Estimates for ideal, clean interfaces

At the ML-estimated r²SCAN+rVV10 level, Cu(100) deposited on BaMg2As2(0001) (remark: this method failed a lab check: work of separation) shows a work of separation of 1.46 J/m². At the ML-estimated r²SCAN+rVV10 level, Bi(01-12) deposited on HfB2(11-20) shows a work of separation of 1.97 J/m².